Output of a DFT surrogate for real and hypothetical materials (not first-principles results):

ML-r²SCAN+rVV10 run on PbO(100) grown on AlNbO4(001) (remark: this method failed a lab check) finished: work of separation = 0.33 J/m²
ML-r²SCAN+rVV10 run on P-3m1 Ag2F(01-11) on P-3m1 Nd2O3(0001) (remark: this method failed a lab check) finished: work of separation = 1.18 J/m²
ML-r²SCAN+rVV10 run on Cmcm VB(010) on Fm-3m BaTe(100) (remark: this method failed a lab check) finished: work of separation = 1.32 J/m²
ML-r²SCAN+rVV10 run on F-43m SiC(100) on P2/c ScTaO4(11-1) (remark: this method failed a lab check) finished: work of separation = 2.57 J/m²
ML-r²SCAN+rVV10 run on BeSiN2(100) grown on CuGaS2(101) (remark: this method failed a lab check) finished: work of separation = 1.25 J/m²
ML-r²SCAN+rVV10 run on La4Ti3O12(10-14) grown on BaNb2O6(021) (remark: this method failed a lab check) finished: work of separation = 1.46 J/m²
ML-r²SCAN+rVV10 run on Cr(111) grown on Ta2C(0001) (remark: this method failed a lab check) finished: work of separation = 4.48 J/m²
ML-r²SCAN+rVV10 run on HfRu(111) grown on monoclinic BiVO4(110) (remark: this method failed a lab check) finished: work of separation = 2.92 J/m²
ML-r²SCAN+rVV10 run on V3Sn(110) grown on rhombohedral InSe(0001) (remark: this method failed a lab check) finished: work of separation = 2.55 J/m²
ML-r²SCAN+rVV10 run on PtCoO2(0001) grown on Zr2Ni(101) (remark: this method failed a lab check) finished: work of separation = 6.71 J/m²
ML-r²SCAN+rVV10 run on RbTbS2(10-11) grown on SrV2O6(001) (remark: this method failed a lab check) finished: work of separation = 0.59 J/m²
ML-r²SCAN+rVV10 run on P-3m1 Ta2C(0001) on P41212 MgAs4(101) (remark: this method failed a lab check) finished: work of separation = 3.03 J/m²
ML-r²SCAN+rVV10 run on Ca3GeO(121) grown on BaZnF4(010) (remark: this method failed a lab check) finished: work of separation = 0.94 J/m²
ML-r²SCAN+rVV10 run on Fm-3m ScS(100) on F-43m TiCoSb(110) (remark: this method failed a lab check) finished: work of separation = 1.56 J/m²
ML-r²SCAN+rVV10 run on MgPd(100) grown on MoSe2(0001) (remark: this method failed a lab check) finished: work of separation = 1.05 J/m²
ML-r²SCAN+rVV10 run on KF(100) grown on PbCl2(101), coincidence cell 2 (remark: this method failed a lab check) finished: work of separation = 0.24 J/m²
ML-r²SCAN+rVV10 run on hexagonal NbN(10-10) grown on SiO2(001) [P4_12_12] (remark: this method failed a lab check) finished: work of separation = 1.65 J/m²
ML-r²SCAN+rVV10 run on Cu(111) grown on La3TaO7(110) (remark: this method failed a lab check) finished: work of separation = 0.88 J/m²
ML-r²SCAN+rVV10 run on NiAs(10-10) grown on RbMnF3(110) (remark: this method failed a lab check) finished: work of separation = 0.49 J/m²
ML-r²SCAN+rVV10 run on P21/c La2SiO5(100) on Fd-3m Ge(110), fit 2 (remark: this method failed a lab check) finished: work of separation = 0.87 J/m²
ML-r²SCAN+rVV10 run on K2Te(111) grown on SrTiO3(100) (remark: this method failed a lab check) finished: work of separation = 0.55 J/m²
ML-r²SCAN+rVV10 run on Fd-3m C(111) on Pnma CaMnO3(010) (remark: this method failed a lab check) finished: work of separation = 4.09 J/m²
ML-r²SCAN+rVV10 run on Fm-3m Pt(110) on Pmn21 WTe2(001), fit 2 (remark: this method failed a lab check) finished: work of separation = 1.57 J/m²
ML-r²SCAN+rVV10 run on TaC(100) grown on AlBAs2(100) [P-4m2] [zincblende (110)] (remark: this method failed a lab check) finished: work of separation = 1.18 J/m²
ML-r²SCAN+rVV10 run on LiPd(0001) grown on HfSe2(0001) (remark: this method failed a lab check) finished: work of separation = 1.13 J/m²
ML-r²SCAN+rVV10 run on NbAs(001) grown on BeTe(110) (remark: this method failed a lab check) finished: work of separation = 2.07 J/m²
ML-r²SCAN+rVV10 run on Pt2Si(101) grown on Pb(100) (remark: this method failed a lab check) finished: work of separation = 1.86 J/m²
ML-r²SCAN+rVV10 run on Pmn21 Cu2ZnSiS4(010) on F-43m CuI(111)B, fit 3 (remark: this method failed a lab check) finished: work of separation = 0.41 J/m²
ML-r²SCAN+rVV10 run on Nb3Se4(10-10) grown on Pd3P2S8(0001) (remark: this method failed a lab check) finished: work of separation = 0.93 J/m²
ML-r²SCAN+rVV10 run on cubic TaN(100) grown on Cu2GeTe3(010) (remark: this method failed a lab check) finished: work of separation = 1.17 J/m²
ML-r²SCAN+rVV10 run on AlInAs2(100) [zincblende (110)] grown on Ag2SiO3(001) (remark: this method failed a lab check) finished: work of separation = 1.85 J/m²
ML-r²SCAN+rVV10 run on I4/mmm BaO2(001) on P21/m V2O5(001) (remark: this method failed a lab check) finished: work of separation = 0.49 J/m²